Rough figures, taken from calculations and perturbed at random

With approximate HSE06, we obtain for a nearest-neighbor pair of Ti in place of one Ga atom and C on the O site in β-Ga2O3 a +1/-1 ionization level above the VBM of 3.28 eV.